Machine-learning estimates, not calculations

The (Ba_{Ga}–Vac_{O}) defect complex in β-Ga2O3 [C2/m] was studied in ML-estimated HSE06, where its association energy (Ba_{Ga}[-1] + Vac_{O}[+2] -> (Ba_{Ga}–Vac_{O})[+1], positive = bound) equals 2.29 eV.
Within ML-HSE06, the (B_{Hf}–La_{Zr}) defect complex in ordered Hf0.5Zr0.5O2 [Pc] (compositionally ordered alloy) is found to have an association energy (B_{Hf}[0] + La_{Zr}[0] -> (B_{Hf}–La_{Zr})[0], positive = bound) of 1.69 eV.
The (Ba_{In}–Ga_{In}) defect complex in bixbyite In2O3 [Ia-3] was studied in ML-estimated HSE06, where its association energy (neutral pair from neutral constituents, positive = bound) equals 0.63 eV.
Within ML-HSE06, the (B_{Hf}–Si_{Hf}) defect complex in polar orthorhombic HfO2 [Pca21] is found to have an association energy (B_{Hf}[+2] + Si_{Hf}[+1] -> (B_{Hf}–Si_{Hf})[+3], positive = bound) of 0.88 eV.
C on O's site next to K on La's site in hexagonal La2O3 [P-3m1] was studied in ML-HSE06, where its association energy (C_{O}[0] + K_{La}[-2] -> (C_{O}–K_{La})[-2], positive = bound) equals 0.33 eV.
Within ML-predicted HSE06, the (B_{Si}–Be_{Si}) defect complex in α-quartz SiO2 is found to have an association energy (B_{Si}[0] + Be_{Si}[0] -> (B_{Si}–Be_{Si})[0], positive = bound) of 1.76 eV.
The (B_{Si}–Pd_{Si}) defect complex in c-Si was studied in ML-HSE06, where its association energy (B_{Si}[-1] + Pd_{Si}[0] -> (B_{Si}–Pd_{Si})[-1], positive = bound) equals 0.1 eV.
The (Be_{i}–Li_{i}) defect complex in wurtzite ZnO was studied in ML-predicted HSE06, where its association energy (neutral pair from neutral constituents, positive = bound) equals -0.48 eV.
Within ML-HSE06, the (Be_{Al}–P_{Al}) defect complex in wurtzite AlN is found to have an association energy (Be_{Al}[-1] + P_{Al}[0] -> (Be_{Al}–P_{Al})[-1], positive = bound) of 0.28 eV.
Within ML-predicted HSE06, Ag on Ti's site next to Nb on Ti's site in rutile TiO2 [P42/mnm] is found to have an association energy (neutral pair from neutral constituents, positive = bound) of 2.72 eV.
The (Ge_{Y}–Zn_{Y}) defect complex in C-type Y2O3 was studied in surrogate HSE06, where its association energy (Ge_{Y}[+1] + Zn_{Y}[0] -> (Ge_{Y}–Zn_{Y})[+1], positive = bound) equals 0.7 eV.
W on Si's site next to Zr on O's site in ZrSiO4 [I41/amd] was studied in surrogate HSE06, where its association energy (W_{Si}[-1] + Zr_{O}[-1] -> (W_{Si}–Zr_{O})[-2], positive = bound) equals 2.48 eV.
Within surrogate HSE06, the (Fe_{B}–Si_{B}) defect complex in hexagonal BN is found to have an association energy (Fe_{B}[-1] + Si_{B}[+1] -> (Fe_{B}–Si_{B})[0], positive = bound) of 1.49 eV.
Mo on Zn's site next to interstitial Be in zinc-blende ZnS [F-43m] was studied in ML-HSE06, where its association energy (Mo_{Zn}[+2] + Be_{i}[+2] -> (Mo_{Zn}–Be_{i})[+4], positive = bound) equals -1.68 eV.
Within ML-estimated HSE06, the (As_{C}–O_{Si}) defect complex in 4H-SiC [P63mc] is found to have an association energy (As_{C}[+1] + O_{Si}[0] -> (As_{C}–O_{Si})[+1], positive = bound) of 1.79 eV.
Within ML-predicted HSE06, the (Vac_{O}–Co_{i}) defect complex in bromellite (BeO) is found to have an association energy (Vac_{O}[+2] + Co_{i}[+3] -> (Vac_{O}–Co_{i})[+5], positive = bound) of -2.92 eV.